ML-r2SCAN+rVV10 gives LiTb2RuO6 in P21/c, #14 (remark: without LO-TO splitting) a highest-frequency Γ mode without LO–TO splitting of 699 cm^-1. ML-r2SCAN+rVV10 predicts that MgCu4S5 in R3m (remark: without LO-TO splitting) has a highest-frequency Γ mode without LO–TO splitting of 413 cm^-1. ML-HSE06 predicts that YBi6SbO13 in Cmm2, #35 (remark: without LO-TO splitting) has a highest-frequency Γ mode without LO–TO splitting of 740 cm^-1. ML-r2SCAN+rVV10 gives PS in R-3m, #166 (remark: without LO-TO splitting) a highest-frequency Γ mode without LO–TO splitting of 556 cm^-1. ML-r2SCAN gives Ba3TiSn2S9 in P-3m1, #164 (remark: without LO-TO splitting) a highest-frequency Γ mode without LO–TO splitting of 379 cm^-1. ML-r2SCAN predicts that ZrSnS in I41/acd (remark: without LO-TO splitting) has a highest-frequency Γ mode without LO–TO splitting of 300 cm^-1. ML-r2SCAN+rVV10 predicts that KSnS3 in P-1, #2 (remark: without LO-TO splitting) has a highest-frequency Γ mode without LO–TO splitting of 423 cm^-1. ML-r2SCAN+rVV10 gives Mg3TaNbAl2O11 in R-3m, #166 (remark: without LO-TO splitting) a highest-frequency Γ mode without LO–TO splitting of 884 cm^-1. ML-HSE06 predicts that NdB3O6 in I-4m2, #119 (remark: without LO-TO splitting) has a highest-frequency Γ mode without LO–TO splitting of 1371 cm^-1. ML-r2SCAN gives SrNi23Pt3N7 in R3m, #160 (remark: without LO-TO splitting) a highest-frequency Γ mode without LO–TO splitting of 669 cm^-1. ML-r2SCAN+U predicts that Ni2NbBO6 in Pnma, #62 (remark: without LO-TO splitting) has a highest-frequency Γ mode without LO–TO splitting of 1046 cm^-1. ML-r2SCAN+rVV10 predicts that (N2H5)(BF4) in C2/c (remark: without LO-TO splitting) has a highest-frequency Γ mode without LO–TO splitting of 3735 cm^-1. ML-r2SCAN gives MgLuGaS4 in Fdd2, #43 (remark: without LO-TO splitting) a highest-frequency Γ mode without LO–TO splitting of 391 cm^-1. ML-r2SCAN+rVV10 gives Sn3GeS4 in Pm (remark: without LO-TO splitting) a highest-frequency Γ mode without LO–TO splitting of 305 cm^-1. ML-r2SCAN predicts that RhIr2 in Immm (remark: without LO-TO splitting) has a highest-frequency Γ mode without LO–TO splitting of 202 cm^-1. ML-HSE06 predicts that TmInO3 in R-3c, #167 (remark: without LO-TO splitting) has a highest-frequency Γ mode without LO–TO splitting of 657 cm^-1.